Estimates, from a fitted model

For each compound: ML-estimated ε_∞; ML-estimated formation enthalpy [eV/atom]; ML-estimated modulus of compression [gigapascals]
RbFe(WO4)2 is 3.5, -2.12, 38.3
TeCl6 is 3.5, -0.57, 7.6
Ge2Sb2Te4S is 32, -0.21, 39.4
EuNi4Pd3Mo6S20 is 13, -0.77, 68
Ta2CoS5 is 20, -1.02, 65
Cs2Se is 3.8, -1.32, 13.8
Fe2Ge3S8 is 7.1, -0.51, 34.4
Zr3Sb2Rh2S14 is 10, -0.96, 41.1